Machine-learning estimates for known or invented materials (not simulated directly).

| formula | symmetry | case | functional | result |
|---|---|---|---|---|
| MnTh3S8 | R-3m | - | ML-r2SCAN+rVV10 | estimated direct band gap 0.61 eV |
| monoclinic Pu1 S4 Tl4 | C2/m | - | ML-r2SCAN+rVV10 shifted to the HSE06 gap | photon energy at which the direct absorption coefficient reaches 10 μm⁻¹ 2.18 eV |
| tetragonal As5 Bi1 O16 Pb1 | I4_1/a | - | ML-r²SCAN | crystallographic density D_x 5.61 g/cc |
| Hf3Nb2Al4Si2Ir | P4/mmm | - | ML-r²SCAN | stiffness coefficient c44 106.8 GPa |
| cubic Ir1 Pd1 Ti1 Zr1 | F-43m | - | ML-r²SCAN | v_t 1.46 km s⁻¹ |
| hexagonal Al2 Au1 Cu1 Ti2 | P-6m2 | - | ML-r²SCAN | DOS spin polarization at E_F 4 % |
| triclinic Al7 Se6 Te6 Tl3 | P-1 | - | ML-r²SCAN | ratio of bulk modulus to shear modulus 1.99 |
| tetragonal Ir2 Na1 Pt2 | I4/mmm | - | ML-r²SCAN | Debye temperature (Θ_D) 274 K |
| monoclinic In3 Ra3 Zn1 | C2/m | - | ML-r²SCAN | modulus of elasticity in tension 30.3 GPa |
| monoclinic Cu1 O6 Sn1 Y2 | P2_1/m | at T = 300 K | ML-r²SCAN | percentage contribution of tunneling to thermal conductivity 11.9 |
| rhombohedral ordered RbTe0.8S0.2 | R3m | - | ML-r2SCAN+rVV10 | electron effective mass in the ab plane 1.20 m_e |
| orthorhombic Ag3 Fe3 Pd2 | Pmmm | - | ML-r²SCAN | stiffness coefficient c33 177 GPa |